Surrogate-model predictions

Q: What does ML-r2SCAN+rVV10 give for P4/mmm CuAu(110) on Fm-3m Ni(110)?
A: The work of separation (WoS) is 3.29 J/m².

Task: estimate the ML-r2SCAN+rVV10 result for the monoclinic Ni3Sn4(001)/orthorhombic BaNb2O6(021) interface (remark: this method failed a lab check: work of separation).
Answer: work of separation (WoS) 0.61 J/m²

Q: What does ML-r2SCAN+rVV10 give for the cubic HfW2(110)/D8m V5Si3(110) interface?
A: The work of separation (WoS) is 5.29 J/m².

Q: What does ML-r2SCAN+rVV10 give for the orthorhombic InOF(100)/tetragonal AgGaS2(110) interface?
A: The work of separation (WoS) is 1.53 J/m².